formula; method; electron Schottky barrier [eV]
interface between palladium (111) and calcium stannate (001) (orthorhombic perovskite structure); ML-r2SCAN+rVV10 with HSE06 band edges; 1.25
interface between CuPd (110) and gallium phosphate (011̄2) (berlinite structure); ML-r2SCAN+rVV10 with HSE06 band edges; 2.72
interface between gold (111) and TiO2-terminated strontium titanate (001) (cubic perovskite structure); ML-r2SCAN+rVV10 with HSE06 band edges; 0.87
interface between rhodium (001) and strontium orthotitanate (001) (K2NiF4 structure); ML-r2SCAN+rVV10 with HSE06 band edges; 0.82
interface between iridium (111) and indium oxide (011̄2) (corundum structure); ML-r2SCAN+rVV10 with HSE06 band edges; 0.17
TiN(001) on BeAl2O4(101) (olivine structure); ML-r2SCAN+rVV10 with HSE06 band edges; 3.65
interface between potassium (110) and lithium gallate (100) (β-NaFeO2 structure); ML-r2SCAN+rVV10 with HSE06 band edges; 0.79
interface between tungsten (110) and lanthanum oxybromide (001) (matlockite structure); ML-r2SCAN+rVV10 with HSE06 band edges; 1.36
interface between hafnium (0001) and strontium hafnate (001) (orthorhombic perovskite structure); ML-r2SCAN+rVV10 with HSE06 band edges; 1.05
Ni(111) on LiGaO2(100) (β-NaFeO2 structure); ML-r2SCAN+rVV10 with HSE06 band edges; 1.85
interface between titanium (0001) and lithium carbonate (001) (zabuyelite structure); ML-r2SCAN+rVV10 with HSE06 band edges; 2.30
interface between scandium (0001) and yttrium orthoaluminate (010) (orthorhombic perovskite structure); ML-r2SCAN+rVV10 with HSE06 band edges; 2.88